Approximate values from a learned model for materials that may not exist:

CuPd (110) in contact with BiOCl (001) / ML-r²SCAN+rVV10 (remark: this method failed a lab check) / ideal work of separation (W_sep) 0.57 J/m^2
Au (111) in contact with AlF3 (11−20) / ML-r²SCAN+rVV10 (remark: this method failed a lab check) / ideal work of separation (W_sep) 0.25 J/m^2
W (110) in contact with V2C (110) / ML-r²SCAN+rVV10 (remark: this method failed a lab check) / ideal work of separation (W_sep) 4.92 J/m^2
CuPd(110) on TaC(001) (rock salt structure) / ML-r²SCAN+rVV10 (remark: this method failed a lab check) / ideal work of separation (W_sep) 2.87 J/m^2
Ga (010) in contact with Ta3N5 (110) / ML-r²SCAN+rVV10 (remark: this method failed a lab check) / ideal work of separation (W_sep) 1.22 J/m^2
Cr (110) in contact with WSi2 (001) / ML-r²SCAN+rVV10 (remark: this method failed a lab check) / ideal work of separation (W_sep) 4.22 J/m^2
La (001) in contact with LaInO3 (010) / ML-r²SCAN+rVV10 (remark: this method failed a lab check) / ideal work of separation (W_sep) 3.72 J/m^2
Ru(0001) on IrO2(100) (rutile structure) / ML-r²SCAN+rVV10 (remark: this method failed a lab check) / ideal work of separation (W_sep) 3.44 J/m^2
Cd(0001) on Ti-ended Ti2AlN(0001) (211 MAX structure) / ML-r²SCAN+rVV10 (remark: this method failed a lab check) / ideal work of separation (W_sep) 2.97 J/m^2
Ba(110) on MgF2(101) (rutile structure) / ML-r²SCAN+rVV10 (remark: this method failed a lab check) / ideal work of separation (W_sep) 0.62 J/m^2
Bi (0001) in contact with Ta2O5 (111) / ML-r²SCAN+rVV10 (remark: this method failed a lab check) / ideal work of separation (W_sep) 0.31 J/m^2
Pt (001) in contact with TaB (101) / ML-r²SCAN+rVV10 (remark: this method failed a lab check) / ideal work of separation (W_sep) 5.03 J/m^2
Tl(0001) on HfN(110) (rock salt structure) / ML-r²SCAN+rVV10 (remark: this method failed a lab check) / ideal work of separation (W_sep) 1.76 J/m^2
Fe (110) in contact with LaInO3 (100) / ML-r²SCAN+rVV10 (remark: this method failed a lab check) / ideal work of separation (W_sep) 2.26 J/m^2
Bi (0001) in contact with MoO2 (010) / ML-r²SCAN+rVV10 (remark: this method failed a lab check) / ideal work of separation (W_sep) 0.37 J/m^2
Pd (001) in contact with LiAlO2 (100) / ML-r²SCAN+rVV10 (remark: this method failed a lab check) / ideal work of separation (W_sep) 0.77 J/m^2
Al (001) in contact with YVO4 (100) / ML-r²SCAN+rVV10 (remark: this method failed a lab check) / ideal work of separation (W_sep) 0.81 J/m^2
Sr(111) on ZrC(001) (rock salt structure) / ML-r²SCAN+rVV10 (remark: this method failed a lab check) / ideal work of separation (W_sep) 1.25 J/m^2
CuZn (110) in contact with C-terminated Ti3AlC (111) / ML-r²SCAN+rVV10 (remark: this method failed a lab check) / ideal work of separation (W_sep) 3.33 J/m^2
Ta(110) on LiGaO2(010) (β-NaFeO2 structure) / ML-r²SCAN+rVV10 (remark: this method failed a lab check) / ideal work of separation (W_sep) 2.51 J/m^2
Re (0001) in contact with WO2 (111) / ML-r²SCAN+rVV10 (remark: this method failed a lab check) / ideal work of separation (W_sep) 2.43 J/m^2
Cr (110) in contact with B-terminated MgB2 (0001) / ML-r²SCAN+rVV10 (remark: this method failed a lab check) / ideal work of separation (W_sep) 5.83 J/m^2
Cu3Au (111) in contact with GaN (11−20) / ML-r²SCAN+rVV10 (remark: this method failed a lab check) / ideal work of separation (W_sep) 1.68 J/m^2
Rh (001) in contact with CuAlO2 (01−12) / ML-r²SCAN+rVV10 (remark: this method failed a lab check) / ideal work of separation (W_sep) 1.73 J/m^2
Au (001) in contact with TiAl-terminated Ti3AlN (001) / ML-r²SCAN+rVV10 (remark: this method failed a lab check) / ideal work of separation (W_sep) 3.54 J/m^2
CuAu (101) in contact with TiC (110) / ML-r²SCAN+rVV10 (remark: this method failed a lab check) / ideal work of separation (W_sep) 3.09 J/m^2
Ni (111) in contact with layered boron nitride-structured BN (0001) / ML-r²SCAN+rVV10 (remark: this method failed a lab check) / ideal work of separation (W_sep) 0.51 J/m^2
CuPd (110) in contact with ReO3 (110) / ML-r²SCAN+rVV10 (remark: this method failed a lab check) / ideal work of separation (W_sep) 0.78 J/m^2
Ir (001) in contact with MoN (10−11) / ML-r²SCAN+rVV10 (remark: this method failed a lab check) / ideal work of separation (W_sep) 4.68 J/m^2
Rh(001) on PtCoO2(11−20) (delafossite structure) / ML-r²SCAN+rVV10 (remark: this method failed a lab check) / ideal work of separation (W_sep) 3.02 J/m^2
CuAu(101) on Ni2B(101) (CuAl2 structure) / ML-r²SCAN+rVV10 (remark: this method failed a lab check) / ideal work of separation (W_sep) 3.23 J/m^2